PtSn4 on N-terminated diamond(110) was studied in ML-r²SCAN with HSE06 band edges (remark: this method failed a lab check), where its φBn equals 2.22 eV. Within ML-HSE06+SOC, In0.3125Ga0.6875As0.5P0.5/In0.625Al0.0625Ga0.3125As0.625P0.375 on GaAs(110) (remark: this method failed a lab check) is found to have a conduction band discontinuity ΔEc (positive if higher in In₀.₆₂₅Al₀.₀₆₂₅Ga₀.₃₁₂₅As₀.₆₂₅P₀.₃₇₅) of -0.17 eV. Within ML-r²SCAN, Rb₂Li₂CeS₄ [C2/m, #12] is found to have an electron effective mass m* of 32 m_0. Hf₃B₄As₄Pd₆Rh₂ [P-6m2, #187] was studied in ML-r²SCAN, where its K0 equals 185 GPa.